Surrogate-model predictions

We ran ML-r2SCAN on V_N-mediated Nb_N diffusion in TiN (titanium nitride) and found that its migration barrier is 4.02 eV. When the complex formed by nickel in an interstitial position and a hafnium-for-indium substitution in bixbyite indium oxide is calculated with ML-HSE06, the E_b for Fermi level in the middle of the gap (energy cost of separating the pair) is -0.85 eV.